Machine-learning estimates for known or invented materials

We ran ML-DFT (r2SCAN) on a Co2HfSnO6(11-20) slab (R3, #146) (from the bulk band edges) and found that its IP is 6.5 eV.
We ran ML-DFT (r2SCAN) on a Ba4AlNbO8(111) slab (C2/m, #12) (from the bulk band edges) and found that its IP is 3.6 eV.
We ran ML-r2SCAN+U on a Ca2Mn3O8(110) slab (C2/m, #12) (from the bulk band edges) and found that its IP is 6.0 eV.
We ran ML-hybrid DFT (HSE06) on the (40-1) surface of In2S3 (C2/m) (from the bulk band edges) and found that its IP is 7.0 eV.
When a SrVO3Cl(102) slab (Pnma, #62) (from the bulk band edges) is calculated with ML-DFT (r2SCAN), the IP is 7.6 eV.
When the (110) surface of Si2As2O7 (Fdd2) (from the bulk band edges) is calculated with ML-r2SCAN+U, the IP is 7.7 eV.
We ran ML-DFT (r2SCAN) on the (110) facet of magnesium germanium nitride (MgGeN2) (I-42d, #122) (from the bulk band edges) and found that its IP is 5.9 eV.
When a RbPN2(111) slab (C2/c, #15) (from the bulk band edges) is calculated with ML-DFT (r2SCAN), the IP is 3.7 eV.